Mn3CdO7 (P-1) was studied in ML-r²SCAN+U, where its min(E_non-FM) − E_FM equals -3 meV per magnetic atom.

Within ML-r²SCAN, TaCr4InCu5O14 (C2/m) is found to have a min(E_non-FM) − E_FM of -22 meV per magnetic atom.